K2NbF6 [P-3m1] by ML-HSE06 => electronic permittivity 2.13
Mg2N3Nb [C2/m, monoclinic] by ML-HSE06 => electronic permittivity 7.49
Ag2GaInTe4 [I-4, tetragonal] by ML-r²SCAN => electronic permittivity by r2SCAN 9.9
Ca4Ra3H14 [P-62m] by ML-r²SCAN => electronic permittivity by r2SCAN 3.97
Rb2RhH4 [P42/mnm] by ML-r²SCAN => electronic permittivity 3.20
As3Ba2GePSi [I4mm, tetragonal] by ML-r²SCANh => electronic permittivity 9.1
B3LiN6Sr4 [Im-3m, cubic] by ML-r²SCAN => electronic permittivity 3.92
Ba35O36Pt [Pnma, orthorhombic] by ML-r²SCAN => electronic permittivity 4.01
Na4SnS4 [P-421c] by ML-HSE06 => electronic permittivity 3.72
Mo2NbO11Ta [R-3m, rhombohedral] by ML-HSE06 => electronic permittivity 4.23
LiMgScTe3 [P6_322, hexagonal] by ML-HSE06 => electronic permittivity 8.5
Ca3F18Y4 [I-43m, cubic] by ML-r²SCAN and HSE06 => electronic permittivity 2.28
CrSbO3 [F-43m] by ML-HSE06 => electronic permittivity 5.20
MgSnWO6 [P-31c] by ML-HSE06 => electronic permittivity 4.21
Tl2YTa2NbO12 [C2/c] by ML-HSEsol => electronic permittivity 5.01
Ba2C4DyKO12 [C2/c, monoclinic] by ML-r²SCAN => electronic permittivity 2.73
Hg3Li8Mg4P8Zn [P-4, tetragonal] by ML-r²SCAN => electronic permittivity by r2SCAN 8.5
Bi3LaO6 [I-42m, tetragonal] by ML-r²SCAN => electronic permittivity by r2SCAN 5.51
Cd2I2Se [Cmc2_1, orthorhombic] by ML-HSE06 => electronic permittivity 4.76
YbPr2O4Cl [P4/mmm] by ML-HSE06 => electronic permittivity 3.75
O2SeTmY [P2_1/m, monoclinic] by ML-r²SCAN => electronic permittivity 5.02
BaO8SnV2 [P4_2/mmc, tetragonal] by ML-HSE06 => electronic permittivity 3.33
AgIn(SiO3)2 [R-3] by ML-r²SCAN+U and HSE06 => electronic permittivity 3.02
CuNiO6TeZn [Ibca, orthorhombic] by ML-HSE06 => electronic permittivity 4.12
CrO9PdPrSi2 [P2_1/c, monoclinic] by ML-HSE06 => electronic permittivity 4.35
KScMo3O8 [Pm] by ML-r²SCAN+U and HSE06 => electronic permittivity 5.17
Al2Ca3N4 [C2, monoclinic] by ML-HSE06 => electronic permittivity 4.76
BIn7N8 [P3m1, trigonal] by ML-r²SCAN => electronic permittivity 8.1
InNbO7W [P-3, trigonal] by ML-r²SCAN => electronic permittivity by r2SCAN 4.49
ordered Al0.25Ga1.75S3 [C2/m, monoclinic] by ML-r²SCAN => electronic permittivity 5.66
MgMo2P2S10 [P1, triclinic] by ML-HSE06 => electronic permittivity 5.81
Ni31GeO32 [Pm-3m] by ML-HSE06 => electronic permittivity 5.44